Estimated by a model fitted to DFT

Calculations on the complex formed by a Be-for-Ga substitution and a Te-for-As substitution in gallium arsenide with ML-predicted DFT-HSE06 yield a binding energy (positive if they attract) (Fermi level at mid-gap) of 0.48 eV.

With ML-predicted DFT-HSE06, we obtain for the complex formed by a La-for-Mo substitution and a missing Mo atom in 2H-molybdenum disulfide (remark: shallow levels aren't counted) a transition level above valence band (-1/-2) of 0.81 eV.

Calculations on the complex formed by a Fe-for-Hf substitution and a Si-for-Hf substitution in polar orthorhombic hafnium oxide (Pca2_1, no. 29) with ML-DFT-HSE06 (remark: shallow levels aren't counted) yield a transition level above valence band (-2/-3) of 5.27 eV.

Calculations on the complex formed by a Ga-for-La substitution and a missing La atom in A-lanthanum oxide with ML-predicted DFT-HSE06 (remark: shallow levels aren't counted) yield a transition level above valence band (-1/-3) of 1.62 eV.

Calculations on the complex formed by a Cl-for-C substitution and a vanadium-for-Si substitution in β-silicon carbide with ML-DFT-HSE06 yield a binding energy (positive if they attract) (Cl_C(+1) + vanadium_Si(-1) → Cl_C–vanadium_Si(0)) of 1.56 eV.

Calculations on interstitial Be next to interstitial N in wurtzite GaN (P63mc) with ML-DFT-HSE06 yield a binding energy (positive if they attract) (Be_i(+2) + N_i(+1) → Be_i–N_i(+3)) of -0.85 eV.

With ML-estimated DFT-HSE06, we obtain for the complex formed by a substitutional P impurity and a Si self-interstitial in silicon (remark: shallow levels aren't counted) a transition level above valence band (0/-1) of 0.83 eV.

With estimated DFT-HSE06, we obtain for the complex formed by a Nb-for-Al substitution and Cu in an interstitial position in alpha-alumina a binding energy (positive if they attract) (Nb_Al(-1) + Cu_i(+1) → Nb_Al–Cu_i(0)) of 1.54 eV.

With ML-DFT-HSE06, we obtain for the complex formed by a C-for-Zr substitution and K in an interstitial position in HZO (Pc, no. 7) (ordered alloy structure) (remark: shallow levels aren't counted) a transition level above valence band (-3/-4) of 5.18 eV.

Calculations on the complex formed by a substitutional Si impurity and Be in an interstitial position in germanium with estimated DFT-HSE06 yield a binding energy (positive if they attract) (Si_Ge(0) + Be_i(+2) → Si_Ge–Be_i(+2)) of -0.03 eV.

Calculations on the complex formed by a missing O atom and Mn in an interstitial position in rutile germanium dioxide (P4_2/mnm, no. 136) with ML-estimated DFT-HSE06 (remark: shallow levels aren't counted) yield a transition level above valence band (+3/+2) of 1.65 eV.

With ML-estimated DFT-r2SCAN, we obtain for Sn migration by the interstitial mechanism in ZnS (F-43m) (zinc-blende, charge +2) a migration barrier of 1.09 eV.

Calculations on the complex formed by a Ti-for-Y substitution and a Zr-for-Y substitution in cubic yttrium oxide with ML-DFT-HSE06 (remark: shallow levels aren't counted) yield a transition level above valence band (+1/0) of 4.7 eV.

Calculations on migration of the Au interstitial in aluminum arsenide (q=-1) with ML-DFT-r2SCAN yield a migration barrier of 0.66 eV.

With ML-predicted DFT-HSE06, we obtain for migration of the P interstitial in strontium titanate (I4/mcm, no. 140) (tetragonal, q=+3) a migration barrier of 1.12 eV.

With ML-DFT-HSE06, we obtain for Ba on Al's site next to Na on Al's site in wurtzite AlN (P63mc) a binding energy (positive if they attract) (Fermi level at the valence band's top) of 0.9 eV.